Surrogate-model predictions

## bcc Cr(110) deposited on orthorhombic ScAlO3(110)
ML-estimated r2SCAN+rVV10 results
remark: this method failed a lab check: work of separation
work of separation (WoS): 2 J m-2